Predictions of a model fitted to DFT for materials that may not exist:

We ran ML-r2SCAN with HSE06's shift on HfGeP glass (atomic ratio Hf:Ge:P = 47:36:17) (remark: a learned potential made the glass; this method failed a lab check) and found that its predicted Tauc gap energy ET is 2.46 eV.

We ran ML-r2SCAN with HSE06's shift on InSrS glass (atomic ratio In:Sr:S = 9:7:84) (remark: a learned potential made the glass; this method failed a lab check) and found that its predicted Tauc gap energy ET is 2.17 eV.

When B–P–O–N glass (31.4 at.% B, 11 at.% P, 23.6 at.% O and 34 at.% N) is calculated with ML-r2SCAN with HSE06's shift (remark: a learned potential made the glass; this method failed a lab check), the predicted Tauc gap energy ET is 4.75 eV.

When TaSbS glass (atomic ratio Ta:Sb:S = 63:4:33) is calculated with ML-r2SCAN with HSE06's shift (remark: a learned potential made the glass; this method failed a lab check), the predicted Tauc gap energy ET is 2.68 eV.

We ran ML-r2SCAN with HSE06's shift on amorphous In70Sb16Si7Ga7 oxide (remark: a learned potential made the glass; this method failed a lab check) and found that its predicted Tauc gap energy ET is 2.39 eV.

When amorphous Nb45Cr34Sr21 oxide is calculated with ML-r2SCAN with HSE06's shift (remark: a learned potential made the glass; this method failed a lab check), the predicted Tauc gap energy ET is 3.99 eV.

When SiAsS glass (atomic ratio Si:As:S = 26:17:57) is calculated with ML-r2SCAN with HSE06's shift (remark: a learned potential made the glass; this method failed a lab check), the predicted Tauc gap energy ET is 2.56 eV.

We ran ML-r2SCAN with HSE06's shift on Zr–O–N glass (38.5 at.% Zr, 30.8 at.% O and 30.8 at.% N) (remark: a learned potential made the glass; this method failed a lab check) and found that its predicted Tauc gap energy ET is 2.95 eV.

When Al₂₂.₃Si₁₁.₉Ca₄.₂O₆₁.₅ glass is calculated with ML-r2SCAN with HSE06's shift (remark: a learned potential made the glass; this method failed a lab check), the predicted Tauc gap energy ET is 6.12 eV.

When Nb₂₅.₈Hf₃.₂O₇₁ glass is calculated with ML-r2SCAN with HSE06's shift (remark: a learned potential made the glass; this method failed a lab check), the predicted Tauc gap energy ET is 4.18 eV.

When P₁₇.₆Zr₁₂.₈O₆₉.₆ glass is calculated with ML-r2SCAN with HSE06's shift (remark: a learned potential made the glass; this method failed a lab check), the predicted Tauc gap energy ET is 5.73 eV.

We ran ML-r2SCAN with HSE06's shift on Ta₁₉.₉La₇.₄Al₄.₈O₆₇.₉ glass (remark: a learned potential made the glass; this method failed a lab check) and found that its predicted Tauc gap energy ET is 4.90 eV.

We ran ML-r2SCAN with HSE06's shift on GaGeSiS glass (atomic ratio Ga:Ge:Si:S = 14:10:11:65) (remark: a learned potential made the glass; this method failed a lab check) and found that its predicted Tauc gap energy ET is 2.49 eV.

We ran ML-r2SCAN with HSE06's shift on InSiTeS glass (atomic ratio In:Si:Te:S = 11:18:31:40) (remark: a learned potential made the glass; this method failed a lab check) and found that its predicted Tauc gap energy ET is 1.07 eV.

We ran ML-r2SCAN with HSE06's shift on amorphous Mo67W33 oxynitride with 49% N (remark: a learned potential made the glass; this method failed a lab check) and found that its predicted Tauc gap energy ET is 2.85 eV.

When amorphous In46N43P11 oxide is calculated with ML-r2SCAN with HSE06's shift (remark: a learned potential made the glass; this method failed a lab check), the predicted Tauc gap energy ET is 3.92 eV.

We ran ML-r2SCAN with HSE06's shift on amorphous Ti62Nb32La6 oxide (remark: a learned potential made the glass; this method failed a lab check) and found that its predicted Tauc gap energy ET is 4.08 eV.

We ran ML-r2SCAN with HSE06's shift on a-Si-Mg-W-O (cation ratio Si:Mg:W = 88:7:5) (remark: a learned potential made the glass; this method failed a lab check) and found that its predicted Tauc gap energy ET is 5.31 eV.

When Si₂₃.₅Sc₅.₉Ti₃.₈In₁.₄O₆₅.₅ glass is calculated with ML-r2SCAN with HSE06's shift (remark: a learned potential made the glass; this method failed a lab check), the predicted Tauc gap energy ET is 4.80 eV.

When Si–Mg–O–N glass (30.4 at.% Si, 13.7 at.% Mg, 19 at.% O and 36.9 at.% N) is calculated with ML-r2SCAN with HSE06's shift (remark: a learned potential made the glass; this method failed a lab check), the predicted Tauc gap energy ET is 4.80 eV.

We ran ML-r2SCAN with HSE06's shift on amorphous Sn37Ge28Se21S14 (remark: a learned potential made the glass; this method failed a lab check) and found that its predicted Tauc gap energy ET is 0.35 eV.

When amorphous Se79Zn21 oxide is calculated with ML-r2SCAN with HSE06's shift (remark: a learned potential made the glass; this method failed a lab check), the predicted Tauc gap energy ET is 4.37 eV.

We ran ML-r2SCAN with HSE06's shift on Al₁₈.₄Ta₁₀.₁Hf₆.₂O₆₅.₃ glass (remark: a learned potential made the glass; this method failed a lab check) and found that its predicted Tauc gap energy ET is 4.99 eV.

We ran ML-r2SCAN with HSE06's shift on amorphous La48Ti26Ta16Al10 oxide (remark: a learned potential made the glass; this method failed a lab check) and found that its predicted Tauc gap energy ET is 4.69 eV.